{"formula": "TiV₄Co₈Ir", "sg": "P6₃mc, hexagonal", "xc": "ML-r2SCAN meta-GGA", "incompressibility [GPa]": 210}
{"formula": "LaErTlInS₅", "sg": "P1̄, triclinic", "xc": "ML-r2SCAN meta-GGA", "incompressibility [GPa]": 39.9}
{"formula": "Ag₄Au₃", "sg": "P3̄m1, trigonal", "xc": "ML-r2SCAN meta-GGA", "incompressibility [GPa]": 121}
{"formula": "CsAcMgTe₃", "sg": "P2₁/m, monoclinic", "xc": "ML-r2SCAN meta-GGA", "incompressibility [GPa]": 17.1}
{"formula": "NbV₃O₈", "sg": "P2/m, monoclinic", "xc": "ML-r2SCAN+U", "incompressibility [GPa]": 222}
{"formula": "GaMg₆Al₆", "sg": "Immm, orthorhombic", "xc": "ML-r2SCAN meta-GGA", "incompressibility [GPa]": 58}
{"formula": "La(SeO4)F", "sg": "P21/c", "xc": "ML-r2SCAN meta-GGA", "incompressibility [GPa]": 66}
{"formula": "Sc₂HfB₆", "sg": "R3̄m, rhombohedral", "xc": "ML-r2SCAN meta-GGA", "incompressibility [GPa]": 217}
{"formula": "Hf2Ni3Pt", "sg": "P4mm", "xc": "ML-r2SCAN meta-GGA", "incompressibility [GPa]": 187}
{"formula": "La₂MgTi₂MnN₆", "sg": "P2/m, monoclinic", "xc": "ML-r2SCAN meta-GGA", "incompressibility [GPa]": 163}
{"formula": "As₃Se₂", "sg": "C2/m, monoclinic", "xc": "ML-r2SCAN+D4", "incompressibility [GPa]": 23.2}
{"formula": "Ca₈YScRh₁₀", "sg": "Pmn2₁, orthorhombic", "xc": "ML-r2SCAN meta-GGA", "incompressibility [GPa]": 79}
{"formula": "NbBe₂C₂", "sg": "P6₃/mmc, hexagonal", "xc": "ML-r2SCAN meta-GGA", "incompressibility [GPa]": 250}
{"formula": "EuY₂", "sg": "I4₁/amd, tetragonal", "xc": "ML-r2SCAN+rVV10", "incompressibility [GPa]": 30.5}
{"formula": "Cu₂ZnSiSe₃S", "sg": "C2/m, monoclinic", "xc": "ML-r2SCAN+rVV10", "incompressibility [GPa]": 76}
{"formula": "Sc₄SnN₃", "sg": "P6₃/mmc, hexagonal", "xc": "ML-r2SCAN meta-GGA", "incompressibility [GPa]": 155}
{"formula": "NbPt6Zn", "sg": "Pm-3m", "xc": "ML-r2SCAN meta-GGA", "incompressibility [GPa]": 252}
{"formula": "TeTa₂S₄", "sg": "Pmc2₁, orthorhombic", "xc": "ML-r2SCAN+rVV10", "incompressibility [GPa]": 41.3}
{"formula": "K2Gd3UH8", "sg": "P-1", "xc": "ML-r2SCAN meta-GGA", "incompressibility [GPa]": 33.8}
{"formula": "LiSrTaTcO₆", "sg": "Cmmm, orthorhombic", "xc": "ML-r2SCAN meta-GGA", "incompressibility [GPa]": 174}
{"formula": "BaSr2CdN3F7", "sg": "P6322", "xc": "ML-r2SCAN meta-GGA", "incompressibility [GPa]": 52}
{"formula": "CsRbCdSiSe₄", "sg": "Pca2₁, orthorhombic", "xc": "ML-r2SCAN+rVV10", "incompressibility [GPa]": 22.4}
{"formula": "Si₂AsSe₆", "sg": "C2/c, monoclinic", "xc": "ML-r2SCAN meta-GGA", "incompressibility [GPa]": 18.0}
{"formula": "Ti₁₅GeO₃₂", "sg": "P1, triclinic", "xc": "ML-DFT (PBEsol)", "incompressibility [GPa]": 202}